Estimated by a model fitted to DFT

When the Te_N substitutional defect directly beside substitutional O on the N site in wurtzite GaN is calculated with ML-HSE06, the fixed-charge binding energy (q = +2) is -0.26 eV.